compound; theory; electron barrier [eV]
Pd (111) coating on Nb2O5 (111); ML-r²SCAN+rVV10 with HSE06 band edges; 0.99